monoclinic Li3TaO4(001) with a 6H SiC(10-10) overlayer / ML-r2SCAN+rVV10 (remark: this method failed a lab check) / work of separation: 1.97 J/m²
tetragonal Ta5Ge3(101) with a tetragonal Nb3Si(100) overlayer / ML-r2SCAN+rVV10 (remark: this method failed a lab check) / work of separation: 4.46 J/m²
cubic BaSnO3(100) with a monoclinic Nb2Se(001) overlayer, coincidence cell 2 / ML-r2SCAN+rVV10 (remark: this method failed a lab check) / work of separation: 1.48 J/m²
orthorhombic GaO2H(100) with a monoclinic YTaO4(010) overlayer / ML-r2SCAN+rVV10 (remark: this method failed a lab check) / work of separation: 0.84 J/m²